Estimates, from a fitted model

The ML-estimated lattice constant c of DyCuO3 (P63cm, no. 185) is usually quoted as 8.98 Å.
The ML-estimated lattice constant c of Nd3RhAs5 (P63/mcm, no. 193) is usually quoted as 7.54 Å.
The ML-estimated lattice constant c of SrTaS3 (P63/mmc) is usually quoted as 7.72 Å.